ML estimates

ML-PBE0 gives Lu4O8RaSr (Pmc21, no. 26) (remark: without LO-TO splitting) an ω_max(Γ) of 649 cm^-1. ML-HSE gives Eu3O8Ta2 (R-3c, no. 167) a predicted band gap Eg of 1.49 eV.